A fitted model's guesses (not simulated directly)

[ML-r²SCAN+rVV10 with HSE06 band edges] SrF2(110)/SrTiO3(100) interface: valence band offset ΔEv (positive if lower in the substrate) = -2.87 eV
[ML-r²SCAN+rVV10 with HSE06 band edges] SiO2(001) (I-42d)/GeSb2Te4(0001) interface: valence band offset ΔEv (positive if lower in the substrate) = -4.34 eV
[ML-r²SCAN+rVV10 with HSE06 band edges] Se(10-10)/SrGd2O4(001) interface (remark: 4f levels left out): valence band offset ΔEv (positive if lower in the substrate) = 1.34 eV
[ML-r²SCAN+rVV10 with HSE06 band edges] Fm-3m BaSe(100) on F-43m BN(100): valence band offset ΔEv (positive if lower in the substrate) = 0.19 eV
[ML-r²SCAN+rVV10 with HSE06 band edges] BiSe2(100)/GaSe(0001) (P6_3/mmc) interface: valence band offset ΔEv (positive if lower in the substrate) = 0.04 eV
[ML-r²SCAN+rVV10 with HSE06 band edges] CaSO4(100)/PrNbO4(22-1) interface (remark: 4f levels left out): valence band offset ΔEv (positive if lower in the substrate) = -0.84 eV
[ML-r²SCAN+rVV10 with HSE06 band edges] Ba3Nb2O8(0001)/HfS2(0001) interface: valence band offset ΔEv (positive if lower in the substrate) = 0.67 eV
[ML-r²SCAN+rVV10 with HSE06 band edges] Pmn21 Ag3PS4(010) on Pnma GeSe(100): valence band offset ΔEv (positive if lower in the substrate) = -0.92 eV
[ML-r²SCAN+rVV10 with HSE06 band edges] Sr3Sn2O7(100)/MgSe(100) interface: valence band offset ΔEv (positive if lower in the substrate) = -2.55 eV
[ML-r²SCAN+rVV10 with HSE06 band edges] NdSe2(100)/ZrS3(001) interface (remark: 4f levels left out): valence band offset ΔEv (positive if lower in the substrate) = 1.23 eV
[ML-r²SCAN+rVV10 with HSE06 band edges] AgCuS(010)/tetragonal PbTiO3(100) interface: valence band offset ΔEv (positive if lower in the substrate) = -0.10 eV
[ML-r²SCAN+rVV10 with HSE06 band edges] KMnF3(100)/Ba3TiS5(001) interface: valence band offset ΔEv (positive if lower in the substrate) = -2.21 eV
[ML-r²SCAN+rVV10 with HSE06 band edges] MgSe(100)/YOF(01-12) interface, lattice match 2: valence band offset ΔEv (positive if lower in the substrate) = 3.00 eV
[ML-r²SCAN+rVV10 with HSE06 band edges] NiFe2O4(011) [spinel (111)]/BaGeO3(001) interface: valence band offset ΔEv (positive if lower in the substrate) = 1.74 eV
[ML-r²SCAN+rVV10 with HSE06 band edges] ferroelectric orthorhombic HfO2(110)/MoSe2(0001) interface: valence band offset ΔEv (positive if lower in the substrate) = -1.62 eV
[ML-r²SCAN+rVV10 with HSE06 band edges] PrOI(001)/ZnTe(110) interface (remark: 4f levels left out): valence band offset ΔEv (positive if lower in the substrate) = -1.51 eV